Values estimated by a neural network for materials that may not exist (not first-principles results)

Formula; Theory; Remark; Work of separation W_sep [J/m²]
bilayer AcOCl; ML-r2SCAN+rVV10; this method failed a lab check; 0.395
bilayer AgIO2; ML-r2SCAN+rVV10; this method failed a lab check; 0.615
bilayer Nb2GeTe4; ML-r2SCAN+rVV10; this method failed a lab check; 0.328
bilayer SnBr2; ML-r2SCAN+rVV10; this method failed a lab check; 0.208
BL In2Se3; ML-r2SCAN+rVV10; this method failed a lab check; 0.297
BL MgB2Se6; ML-r2SCAN+rVV10; this method failed a lab check; 0.264
BL GeF4; ML-r2SCAN+rVV10; this method failed a lab check; 0.318
BL SnCl2; ML-r2SCAN+rVV10; this method failed a lab check; 0.247
bilayer CuBr; ML-r2SCAN+rVV10; this method failed a lab check; 0.279
BL CrNCl3; ML-r2SCAN+rVV10; this method failed a lab check; 0.161
BL ZrBr2; ML-r2SCAN+rVV10; this method failed a lab check; 0.250
BL NiGeS3; ML-r2SCAN+rVV10; this method failed a lab check; 0.281